Estimates, from a fitted model

Columns: ML-estimated volume per atom [Å³/atom]; ML-estimated heat conductivity [W/(m K)]; ML-estimated hardness [GPa]; ML-estimated highest Γ-point phonon frequency [cm⁻¹]; ML-estimated volume modulus [GPa]
Br3Hg3LaSb2 is 30.5, 0.51, 1.19, 187, 28.8
CsH2O6P2Pr is 15.19, 1.29, 3.57, 1929, 37.1
RbTi2SiH3O8 is 11.65, 1.82, 5.8, 2221, 60
BrC2N3O2Zn is 16.83, 1.92, 1.83, 2333, 14.2
AsHg3LuS3 (P21/c) is 23.5, 0.63, 1.36, 349, 45.5
CsAg2H2C3N3O is 17.54, 0.68, 1.37, 3020, 14.2
chromium silver fluoride CrAgF7 is 13.86, 1.03, 1.50, 726, 20.8
Ag4Ga3Na3Se14Zn6 is 23.7, 0.65, 2.17, 287, 45.7